Machine-learning estimates, not calculations

Compound  Method  Remark  Result
LaZn(100)/ZnGeN2(010) stack  ML-r²SCAN+rVV10  this method failed a lab check: work of separation  ideal work of separation (W_sep) 3.11 J m-2
LaOCl(001)/Cu2CdSnS4(001) stack  ML-r²SCAN+rVV10  -  ideal work of separation (W_sep) 0.41 J m-2
Lu(10-10)/BaHBr(001) stack  ML-r²SCAN+rVV10  this method failed a lab check: work of separation  ideal work of separation (W_sep) 0.52 J m-2
Ce(001) on Sn-ended Ti2SnC(0001)  ML-r²SCAN+rVV10  this method has passed no lab check, and failed one on pairs that react  separation work 2.81 J m-2
LiPb(11-20)/TaIr3(110) stack  ML-r²SCAN+rVV10  -  ideal work of separation (W_sep) 3.17 J m-2
TiSi2(010) (Fddd)/Cs2O(0001) stack  ML-r²SCAN+rVV10  this method failed a lab check: work of separation  ideal work of separation (W_sep) 0.58 J m-2
Ag(110)/TaN(10-10) (P-6m2) stack  ML-r²SCAN+rVV10  -  ideal work of separation (W_sep) 1.53 J m-2
LaPb3(100)/NiGe(001) stack  ML-r²SCAN+rVV10  -  ideal work of separation (W_sep) 1.95 J m-2
Cs(111)/SiC(110) (F-43m) stack  ML-r²SCAN+rVV10  this method failed a lab check: work of separation  ideal work of separation (W_sep) 0.86 J m-2
Pt6Si5(001)/SnF3(111) stack  ML-r²SCAN+rVV10  this method failed a lab check: work of separation  ideal work of separation (W_sep) 0.79 J m-2
MgBr2(0001)/RbNdO2(0001) stack  ML-r²SCAN+rVV10  -  ideal work of separation (W_sep) 0.2 J m-2
W(110) on Ti-ended Ti2AlN(0001) (211 MAX structure)  ML-r²SCAN+rVV10  this method has passed no lab check, and failed one on pairs that react  separation work 6.2 J m-2
Ca3GeO(121)/SrCN2(01-12) stack  ML-r²SCAN+rVV10  -  ideal work of separation (W_sep) 0.91 J m-2
Li(100)/ScAlN2(110) [wurtzite (10-10)] stack  ML-r²SCAN+rVV10  this method failed a lab check: work of separation  ideal work of separation (W_sep) 1.44 J m-2
Pnma NiGe(001) on F-43m BeSe(100)  ML-r²SCAN+rVV10  this method failed a lab check: work of separation  ideal work of separation (W_sep) 1.17 J m-2
Tl(0001) on MoC(10−11)  ML-r²SCAN+rVV10  this method has passed no lab check, and failed one on pairs that react  separation work 1.7 J m-2
Ba2PCl(0001)/CaMg2N2(0001) stack  ML-r²SCAN+rVV10  -  ideal work of separation (W_sep) 0.27 J m-2
InTe(110)/Ho2O2Se(01-11) stack  ML-r²SCAN+rVV10  this method failed a lab check: work of separation  ideal work of separation (W_sep) 0.52 J m-2
Pnma Co2Si(100) on Pnma NiGe(001)  ML-r²SCAN+rVV10  -  ideal work of separation (W_sep) 3.64 J m-2
tetragonal HfO2(101)/Ge4As2Te7(0001) stack  ML-r²SCAN+rVV10  -  ideal work of separation (W_sep) 0.35 J m-2
HfMo2(100)/MgGeN2(010) stack  ML-r²SCAN+rVV10  this method failed a lab check: work of separation  ideal work of separation (W_sep) 3.65 J m-2
rhombohedral MoS2(0001)/HfS2(0001) stack  ML-r²SCAN+rVV10  -  ideal work of separation (W_sep) 0.28 J m-2
I4/mmm Ba4Sb2O(001) on P2/c YTaO4(001)  ML-r²SCAN+rVV10  -  ideal work of separation (W_sep) 0.92 J m-2
Nb5Se4(110)/Pb(110) stack  ML-r²SCAN+rVV10  -  ideal work of separation (W_sep) 0.73 J m-2